Sb3O4Al in P-3c1 was studied in ML-r2SCAN meta-GGA, where its formation energy from the elements equals -1.70 eV per atom.